Surrogate-model predictions

compound & method & remark & work of separation [J/m²] \\
\hline
CoAl(100)/ZnAs2(100) stack & estimated r²SCAN+rVV10 & this method failed a lab check: work of separation & 3.13 \\
P63/mmc Ta2GaC(0001) on Pnma PdSi(101) & estimated r²SCAN+rVV10 & - & 4 \\